A fitted model's guesses (not simulated directly).

[ML-DFT (PBEsol)] BaMgNi [P-62m, hexagonal]: elastic modulus = 33.9 GPa
[ML-DFT (r2SCAN)] Ti₆AuP₂ [P-62m, hexagonal]: imaginary dielectric function ε2 (interband only) at 3 eV = 14.8